These calculated values have been blurred a little, so none is exact

Q: What does approximate HSE06 give for a complex of a Sn_Hf substitution and a vacancy on the O site in monoclinic HfO2?
A: The +2/0 level below the conduction band minimum is 2.18 eV.

Q: What does approximate HSE06 give for an antimony atom occupying a silicon site paired with zinc at a silicon site in diamond cubic Si?
A: The transition level below conduction band (0/-1) is 0.38 eV.

Q: What does approximate HSE06 give for Zn on the Ga sublattice adjacent to one H atom in an interstitial position in zinc-blende GaP?
A: The E_C − ε(0/-2) is 0.47 eV.

Q: What does approximate HSE06 give for F on O's site next to a vacancy of Sc in bixbyite Sc2O3 (remark: at or just beyond a band edge in HSE06)?
A: The ε(-2/-4) measured down from the conduction band edge is -0.19 eV.

Task: estimate the approximate HSE06 result for Be on B's site next to a vacancy of B in c-BAs (remark: at or just beyond a band edge in HSE06).
Answer: depth of the +1/0 level below the CBM 1.78 eV